Surrogate-model predictions

crystal  space group  case  functional  remark  result
GaN  -  complex of a Na-for-Ga substitution and F in an interstitial position  ML-HSE06  shallow levels aren't counted  donor level (0/+) above E_v 0.41 eV
4H-SiC  P63mc  Sb on Si's site next to Se on Si's site  estimated HSE06  shallow levels aren't counted  triple donor level (2+/3+) below E_c 1.73 eV
Ge  -  complex of a substitutional P atom and Cr in an interstitial position  ML-HSE06  -  binding energy E_b for E_F at the CBM (> 0 is attractive) 0.27 eV
fluorite CaF2  -  complex of a Cd-for-Ca substitution and a Cu-for-Ca substitution  estimated HSE06  -  binding energy E_b for (Cd_Ca-Cu_Ca)^3+ formed from Cd_Ca^2+ + Cu_Ca^+ (> 0 is attractive) -0.1 eV
wurtzite ZnO  P63mc  Al on Zn's site next to N on O's site  ML-HSE06  -  binding energy E_b for (Al_Zn-N_O)^+ formed from Al_Zn^+ + N_O^0 (> 0 is attractive) 0.03 eV
beta-Si3N4  P63/m  complex of a C-for-N substitution and a Zr-for-Si substitution  ML-predicted HSE06  shallow levels aren't counted  donor level (0/+) above E_v 1.27 eV
theta-Al2O3  C2/m  complex of an As-for-O substitution and a Se-for-O substitution  ML-predicted HSE06  shallow levels aren't counted  triple donor level (2+/3+) above E_v 1.26 eV
sinoite (Si2N2O)  -  complex of a Cu-for-Si substitution and Ni in an interstitial position  estimated HSE06  -  binding energy E_b for E_F at the VBM (> 0 is attractive) 1.5 eV
monoclinic HfO2  P21/c  complex of a Na-for-Hf substitution and a Hf-site vacancy  ML-estimated HSE06  -  binding energy E_b for E_F at the CBM (> 0 is attractive) -1.63 eV
hafnon (HfSiO4)  -  complex of a Be-for-Si substitution and a Si-site vacancy  ML-estimated HSE06  shallow levels aren't counted  transition level (6-/3-) above E_v 3.7 eV
HfZrO4  Pc  Ga on Zr's site next to Ta on Hf's site, an ordered alloy  ML-HSE06  -  binding energy E_b for (Ga_Zr-Ta_Hf)^+ formed from Ga_Zr^0 + Ta_Hf^+ (> 0 is attractive) 0.2 eV
hexagonal La2O3  -  complex of a N-for-O substitution and Mn in an interstitial position  ML-HSE06  -  binding energy E_b for (N_O-Mn_i)^3+ formed from N_O^0 + Mn_i^3+ (> 0 is attractive) 1.04 eV